beta-calcium tetraborate (110) surface, from the bulk band edges | ML-hybrid DFT (HSE06) | IP 8.00 eV
a-Zr0.8Y0.2O1.9/MoSe2 monolayer interface | ML-r2SCAN with hybrid band edges (remark: a learned potential made the glass; this method failed a lab check) | conduction band step from MoSe2 to Zr0.8Y0.2O1.9 1.82 eV
TiHI in R-3m | ML-r2SCAN+rVV10 | plasma frequency ωp 1.26 eV
bilayer of Mg(OH)2 | ML-r2SCAN+rVV10 (remark: this method failed a lab check) | energy per unit area required to separate the layers 0.553 J/m2
amorphous 81TiO2·19GeO2 | ML-r2SCAN+rVV10 (remark: a learned potential made the glass) | formation energy per atom -2.99 eV/atom
amorphous Nb77Ta15Ti8 oxide | ML-r2SCAN+rVV10 (remark: a learned potential made the glass) | mass density (ρ) 4.61 g/cm^3
Li(110)/CaWO4(001) stack | ML-r2SCAN+rVV10 (remark: this method failed a lab check) | reversible work per unit area to separate the interface into two free surfaces 0.95 J/m2
tetragonal Ta5Ge3(211) deposited on orthorhombic PtGe(101) | ML-r2SCAN+rVV10 (remark: this method failed a lab check) | work per unit area to separate the interface into two free surfaces 3.50 J/m2